Estimates, from a fitted model

ML-estimated thermal expansion coefficient α [×10⁻⁶ K⁻¹]:
Ta$_{0.92}$W$_{0.08}$C = 6.8